Machine-learning estimates for materials that may not exist (not simulated directly):

Crystal	Symmetry	Method	Spin splitting of the valence band [meV]
AgInO(AsO4)	C2/c	ML-r²SCAN+SOC	0.00